Estimated by a model fitted to DFT

compound, method, work of separation [J/m²]
tetragonal TaRu(110)/cubic TbMg(100) stack, ML-r2SCAN+rVV10, 3.3